Machine-learning estimates, not calculations

ML-estimated HSE06 predicts that Nb_{In}-As_{Ga} in Ga1 In1 O4 Zn1 in P2/m, no. 10 (ordered alloy) has an E_bind (neutral defects, energy cost of separating the pair) of 0.2 eV. ML-estimated HSE06 gives F_{i}-Na_{Hf} in monoclinic HfO2 in P21/c, no. 14 an E_bind (Na_{Hf} (q = -1) + F_{i} (q = 0) → (Na_{Hf}–F_{i}) (q = -1), energy cost of separating the pair) of 1.61 eV. ML-estimated HSE06 gives Sn on Si's site next to Ti on C's site in 4H-SiC in P63mc (remark: shallow levels aren't counted) a (+1/0) CTL above the VBM of 1.06 eV. ML-estimated HSE06 predicts that Mn on Hf's site next to interstitial Li in HfZrO4 in Pc (an ordered alloy) (remark: shallow levels aren't counted) has a (+1/0) CTL above the VBM of 1.63 eV. ML-predicted HSE06 predicts that C_{Al}-C_{Al} in w-AlN (remark: shallow levels aren't counted) has a (-2/-4) CTL above the VBM of 5.19 eV. ML-estimated HSE06 gives Be on In's site next to interstitial Be in bixbyite In2O3 in Ia-3 (remark: shallow levels aren't counted) a (+2/+1) CTL above the VBM of 0.27 eV. estimated HSE06 predicts that K_{i}-Ti_{W} in 2H-WSe2 has an E_bind (Ti_{W} (q = -2) + K_{i} (q = +1) → (Ti_{W}–K_{i}) (q = -1), energy cost of separating the pair) of 0.84 eV. estimated HSE06 gives C_{i}-Nb_{Zr} in baddeleyite (ZrO2) (remark: shallow levels aren't counted) a (-2/-3) CTL above the VBM of 4.96 eV.